Rough figures, taken from calculations and perturbed at random

* alpha-quartz SiO2, Al in place of one Si atom paired with a H atom at an interstitial site: approximate HSE06 (remark: Al_Si–H_i(-2) is lower with its parts further apart) thermodynamic charge transition level (0/-2) from the valence band 6.93 eV
* zinc-blende CdTe, As-on-Te substitution next to a vacancy left by a missing Te atom: approximate HSE06 (remark: the host may rearrange around As_Te–v_Te(-1)) +1/-1 level below the conduction band minimum 0.48 eV